All results below come from a machine-learned surrogate that estimates what the named method would give; none is a calculation or measurement. Some random noise has been added.

With estimated HSE06, the association energy (neutral defects, energy released on pairing) for the (As_Y–Te_O) defect complex in cubic O3Y2 (Ia-3) is about 1.5 eV.
The estimated HSE06 data give the complex binding energy (> 0 is attractive) for neutral pair from neutral constituents for the Clᵢ-Nᵢ complex in B1 MgO as 2.3 eV.
In estimated HSE06, the binding energy of the complex (neutral pair from neutral constituents, > 0 is attractive) associated with an interstitial H atom complexed with Sb at the O position (H_{i}–Sb_{O}) in alpha-Al2O3 (R-3c) is about 3.5 eV.
For the binding energy of the complex (neutral pair from neutral constituents, > 0 is attractive) for the barium–lithium complex (Ba_Cd–Li_Cd) in cubic cadmium(II) telluride, the estimated HSE06 value is 0.5 eV.
The estimated HSE06 data give the binding energy Eb for neutral pair from neutral constituents (energy released on pairing) for a pair made of a Te dopant on an As site and a Pd interstitial in cubic BAs as about 0.2 eV.
For F on O's site next to interstitial Pd in MgO (Fm-3m), the association energy (neutral pair from neutral constituents, positive means attraction) at the estimated HSE06 level of theory is 1.4 eV.
The binding energy (neutral defects, positive = bound) for a Hf–Au defect pair ($\mathrm{Hf_{Si}}$–$\mathrm{Au_{i}}$) in quartz (O$_2$Si) (#154), according to estimated HSE06, is about 0.8 eV.
Result for H on P's site next to interstitial Pd in zinc-blende InP (F-43m), estimated HSE06 level, pair binding energy for neutral defects (positive means attraction): 2.1 eV.
The estimated HSE06 functional places the pair binding energy (> 0 is attractive) for neutral pair from neutral constituents for a defect pair of vanadium on the Hf site and Na in an interstitial position in ferroelectric orthorhombic HfO2 at 1.9 eV.
In estimated HSE06, the binding energy (positive if they attract) (between neutral defects) associated with a defect pair of a C atom occupying a B lattice site and a S atom occupying an As lattice site in zinc-blende boron arsenide is about 0.6 eV.
